Machine-learning estimates, not calculations

At the estimated DFT-HSE06 level, the vacancy-O pair (VO–OCe) in ceria (CeO2) (remark: shallow levels aren't counted) shows a (2+/0) CTL above the VBM of 2.22 eV. According to ML-predicted DFT-HSE06, Al on Hf's site next to Cd on Hf's site in HfZrO4 (space group Pc) (an ordered alloy) (remark: shallow levels aren't counted) has a (0/-) CTL above the VBM of 0.91 eV.